{"formula": "B14H10Cl2CuN4", "sg": "P2_1/c", "xc": "ML-r²SCAN+rVV10", "elastic constant (C12) [GPa]": 13}